29.9La2O3–49TeO2–15TiO2–6.1Ta2O5 glass (mol%) / ML-r²SCAN+rVV10 (remark: a learned potential made the glass) / mass density (ρ): 5.9 g/cm3
As19Hf9Se34Te38 glass / ML-r²SCAN+rVV10 (remark: a learned potential made the glass) / mass density (ρ): 5.4 g/cm3
Hf0.36Ti0.33Al0.31O0.72N0.75 glass / ML-r²SCAN+rVV10 (remark: a learned potential made the glass) / mass density (ρ): 6.3 g/cm3
Zr16Sb7Se77 glass / ML-r²SCAN+rVV10 (remark: a learned potential made the glass) / mass density (ρ): 4.7 g/cm3
glassy Co45B23Al32 / ML-DFT (r2SCAN) (remark: a learned potential made the glass) / mass density (ρ): 6.0 g/cm3
As13S87 glass / ML-r²SCAN+rVV10 (remark: a learned potential made the glass) / mass density (ρ): 2.3 g/cm3
61.7ZrO2–31.9SiO2–6.4Ta2O5 glass (mol%) / ML-r²SCAN+rVV10 (remark: a learned potential made the glass) / mass density (ρ): 4.8 g/cm3
amorphous B86P14 / ML-DFT (r2SCAN) (remark: a learned potential made the glass) / mass density (ρ): 4.4 g/cm3
amorphous Sn61Zn17Nb11Ge11 oxide / ML-r²SCAN+rVV10 (remark: a learned potential made the glass) / mass density (ρ): 6.0 g/cm3
Zr11Te45P44 glass / ML-r²SCAN+rVV10 (remark: a learned potential made the glass) / mass density (ρ): 4.6 g/cm3
77.3ZrO2–13.6Ta2O5–9.1TiO2 glass (mol%) / ML-r²SCAN+rVV10 (remark: a learned potential made the glass) / mass density (ρ): 6.1 g/cm3
Sb14Te73Se13 glass / ML-r²SCAN+rVV10 (remark: a learned potential made the glass) / mass density (ρ): 5.7 g/cm3
42.9P2O5–57.1HfO2 glass (mol%) / ML-r²SCAN+rVV10 (remark: a learned potential made the glass) / mass density (ρ): 4.7 g/cm3
Ga15Te67Se18 glass / ML-r²SCAN+rVV10 (remark: a learned potential made the glass) / mass density (ρ): 5.4 g/cm3
Zr0.72Hf0.14Al0.09Si0.05O1.212N0.495 glass / ML-r²SCAN+rVV10 (remark: a learned potential made the glass) / mass density (ρ): 5.9 g/cm3
glassy Ti78B17Si5 / ML-DFT (r2SCAN) (remark: a learned potential made the glass) / mass density (ρ): 4.5 g/cm3